Surrogate-model predictions

We ran ML-r2SCAN+rVV10 on P21/m MoTe2(001) on I4/mmm Ca4Sb2O(001) (remark: this method failed a lab check: work of separation) and found that its work of separation per unit area is 0.43 J/m2.

When Pnma IrGe(001) on P63/mmc BaNiO3(10-10) is calculated with ML-r2SCAN+rVV10 (remark: this method failed a lab check: work of separation), the work of separation per unit area is 1.29 J/m2.